# Predictions of a model fitted to DFT for possibly hypothetical materials

We ran ML-hybrid DFT (HSE06) on Li on the Zn site (Li_Zn) in NaZnP (space group #129) (remark: further charges may be stable) and found that its (−/0) acceptor level above the valence band is 0.02 eV.
We ran ML-DFT (r2SCAN) on amorphous SiO2/HfO2 with a mixed-oxide dipole layer (75% In, 25% Mo) (remark: a learned potential made the glass; this method failed a lab check; the HfO2 is largely crystalline) and found that its threshold voltage shift is -0.157 V.
We ran ML-DFT (r2SCAN) on Na2NiHfO4 (space group #15) and found that its shear modulus μ is 72 GPa.
When orthorhombic HfGeTe4(010) on top of tetragonal InGaP2(001) [zincblende (100)] is calculated with ML-r²SCAN+rVV10 (remark: this method failed a lab check), the ideal work of separation (W_sep) is 0.37 J m-2.
When Ba3AlP3 (space group #14) is calculated with ML-r²SCAN+rVV10, the hole effective mass mh* is 1.90 m_0.
We ran ML-HSE06 + SOC on the InP/In0.1875Al0.5625Ga0.25As0.4375Sb0.5625 heterojunction on a (001) In0.625Ga0.375As substrate (remark: this method failed a lab check) and found that its Ec(second layer) - Ec(first layer) is 0.67 eV.
We ran ML-DFT (r2SCAN) on V12GaSi3 (space group #47) and found that its bare plasma frequency ωpl is 2.69 eV.
When NaMg2AlSe4 (space group Pmn21) is calculated with ML-hybrid DFT (HSE06), the estimated band gap is 3.67 eV.
We ran ML-r²SCAN+rVV10 on Si5Te4 (space group #9) and found that its E_f is 0.05 eV per atom.
We ran ML-DFT (r2SCAN) on the (100) surface of Ir3Ga5 (space group C2/c) and found that its surface energy γ is 1.30 J m-2.
When a (111)-oriented NiCl2 surface (space group #2) is calculated with ML-r²SCAN+rVV10, the surface energy γ is 0.30 J m-2.
We ran ML-r²SCAN with HSE06 band edges on N on the O site (N_O) in K4(H2P2O7)2·H2O (space group #15) (under the most favorable growth conditions for the defect) (remark: further charges may be stable) and found that its formation energy (EF = Eg/2) is 2.40 eV.
We ran ML-DFT (r2SCAN) on a WPt/a-ZrO2 gate stack (remark: a learned potential made the glass) and found that its unrelaxed W_sep is 2.50 J m-2.
We ran ML-DFT (r2SCAN) on HfCu4Al8 (space group #139) and found that its E_f is -0.25 eV per atom.
We ran ML-r²SCAN+U on Y2NiSiO6 (space group #14) and found that its effective mass of electrons is 8.5 m_0.
We ran an ML model of the study of adsorption in HSE06+D4 (starting from r²SCAN's structures) on a (11-23)-oriented B3GaO6 surface (space group #148) and found that its CO adsorption energy (HSE06+D4) is -0.53 eV.
When an Au monovacancy (V_Au) in Li3AuN2 (space group #14) is calculated with ML-hybrid DFT (HSE06) (remark: further charges may be stable), the (−/0) acceptor level above the valence band is 1.55 eV.
We ran an ML model of a dielectric-dependent hybrid + SOC on the KTaxSb1−xO3 (x = 0.25)/Ba0.5Pb0.5Sn0.25Ti0.75O3 heterojunction on a (001) Ba0.5Pb0.5TiO3 substrate (remark: this method failed a lab check) and found that its Ev(first layer) - Ev(second layer) is -1.24 eV.
When interstitial Sr in Sr2GeO4 (space group Pbam) (in the growth that favours it most) is calculated with ML-r²SCAN with HSE06 band edges (remark: further charges may be stable), the formation energy (EF = Eg/2) is 3.69 eV.
When the InxGa1−xAs (x = 0.4375)/AlSb heterojunction on a (001) In0.5Al0.5P substrate is calculated with ML-HSE06 + SOC (remark: this method failed a lab check), the Ev(first layer) - Ev(second layer) is -0.53 eV.
We ran ML-r²SCAN+rVV10 with HSE06 band edges on HfSe2 monolayer contacted by Os(10-10) (remark: this method failed a lab check) and found that its Ec − EF at the interface is 0.35 eV.
When InTlS2 (space group #166) is calculated with ML-r²SCANh, the low-frequency dielectric constant is 36.0.
We ran ML-DFT (r2SCAN) on HfZr6Zn5 (space group Immm) and found that its direction-averaged coefficient of linear thermal expansion (CLTE) at 300 K is 9.6 ppm/°C.
When the In0.8125Al0.1875As0.4375Sb0.5625/AlxGa1−xAs (x = 0.4375) heterojunction on a (001) In0.625Al0.375Sb substrate is calculated with ML-HSE06 + SOC (remark: this method failed a lab check), the Ev(first layer) - Ev(second layer) is -0.02 eV.